# Learned estimates of DFT results (not first-principles results)

## Cu4Pt3 [I4/mmm], (310) surface
ML-DFT-r2SCAN results
E_surf: 1.8 J/m2

## NbB [#63], (001) surface plane
ML-DFT-r2SCAN results
E_surf: 3.4 J/m2

## SnSe2 [Fd-3m], (111) surface
ML-r²SCAN+rVV10 results
E_surf: 0.4 J/m2

## Ba₂GaAsN [#11], (100) surface plane
ML-r²SCAN+rVV10 results
E_surf: 0.5 J/m2

## Ba₉Pd₄ [#87], (110) surface plane
ML-DFT-r2SCAN results
E_surf: 0.4 J/m2

## NaAlMoWO8 [I41/a], (001) surface
ML-DFT-r2SCAN results
E_surf: 0.4 J/m2

## Ba₅CdSn₂Te₈ [#119], (001) surface plane
ML-r²SCAN+rVV10 results
E_surf: 0.4 J/m2

## Cs₃NaRu₂O₈ [#15], (010) surface plane
ML-DFT-r2SCAN results
E_surf: 0.3 J/m2